Surrogate-model predictions

With ML-r2SCAN+rVV10, we obtain for PaN (111) deposited on PdCu3 (110) a work of separation W_sep of 3.81 J m-2.
Calculations on CaI2 (0001) deposited on cubic C (111) with ML-r2SCAN+rVV10 yield a work of separation W_sep of 0.5 J m-2.
With ML-r2SCAN+rVV10, we obtain for the CuZn (110)–Si-terminated 312 MAX-type Ti3SiC2 (0001) interface (remark: this method has passed no lab check, and failed one on pairs that react) a work of separation W_sep of 2.69 J m-2.
Calculations on CaZn2P2 (0001) deposited on BaZnO2 (10-10) with ML-r2SCAN+rVV10 yield a work of separation W_sep of 1.1 J m-2.
With ML-r2SCAN+rVV10, we obtain for Cr3C (010) deposited on HfB12 (111) a work of separation W_sep of 6.96 J m-2.
With ML-r2SCAN+rVV10, we obtain for Fe (110) deposited on Cr2AlC (0001) a work of separation W_sep of 5.8 J m-2.
Calculations on NbAs2 (20-1) deposited on AgYTe2 (101) with ML-r2SCAN+rVV10 (remark: this method failed a lab check: work of separation) yield a work of separation W_sep of 1.1 J m-2.
With ML-r2SCAN+rVV10, we obtain for P63/mmc MnSb(10-11) on Pm-3m ScAl3(110) a work of separation W_sep of 2.21 J m-2.
With ML-r2SCAN+rVV10, we obtain for P-6m2 MoC(10-10) on P4/nmm AgLaOS(001) (remark: this method failed a lab check: work of separation) a work of separation W_sep of 1.9 J m-2.
With ML-r2SCAN+rVV10, we obtain for P-3m1 HfS2(0001) on R-3m Bi2GeTe4(0001) a work of separation W_sep of 0.22 J m-2.
Calculations on Y2C (10-14) deposited on Tc (10-10) with ML-r2SCAN+rVV10 yield a work of separation W_sep of 3 J m-2.
With ML-r2SCAN+rVV10, we obtain for the Cu3Au (111)–C-terminated ζ-Fe2N-type W2C (110) interface (remark: this method has passed no lab check, and failed one on pairs that react) a work of separation W_sep of 2.69 J m-2.
With ML-r2SCAN+rVV10, we obtain for V3Si (110) deposited on PdGa (110) a work of separation W_sep of 4.72 J m-2.
With ML-r2SCAN+rVV10, we obtain for PtSi (100) deposited on LiTa3O8 (110) (remark: this method failed a lab check: work of separation) a work of separation W_sep of 0.76 J m-2.
Calculations on LaOF (100) deposited on ZnAl2S4 (110) with ML-r2SCAN+rVV10 yield a work of separation W_sep of 1.08 J m-2.
Calculations on VB2 (10-11) deposited on NiSb2 (010) with ML-r2SCAN+rVV10 yield a work of separation W_sep of 1.35 J m-2.
Calculations on Mg2Si (110) deposited on ScPtSb (110) with ML-r2SCAN+rVV10 yield a work of separation W_sep of 2.09 J m-2.
Calculations on LuRh2 (111) deposited on Ca (111) with ML-r2SCAN+rVV10 yield a work of separation W_sep of 2.83 J m-2.
Calculations on the RuAl (110)–B-terminated aluminium diboride-type MgB2 (0001) interface with ML-r2SCAN+rVV10 (remark: this method has passed no lab check, and failed one on pairs that react) yield a work of separation W_sep of 5.13 J m-2.
With ML-r2SCAN+rVV10, we obtain for Fm-3m Ni(110) on Fddd TiGe2(010) a work of separation W_sep of 3.69 J m-2.
With ML-r2SCAN+rVV10, we obtain for P-6m2 TaN(10-10) on Fd-3m TiW(110) [bcc (110)] a work of separation W_sep of 4.07 J m-2.
With ML-r2SCAN+rVV10, we obtain for P63/mmc MoS2(0001) on I4/mcm TlInTe2(110) a work of separation W_sep of 0.26 J m-2.
With ML-r2SCAN+rVV10, we obtain for P63/mmc Ti3Al(10-10) on Pnma TlF3(010) (remark: this method failed a lab check: work of separation) a work of separation W_sep of 7.58 J m-2.
With ML-r2SCAN+rVV10, we obtain for P4/nmm PrSF(001) on Fm-3m Li2Te(111) a work of separation W_sep of 0.48 J m-2.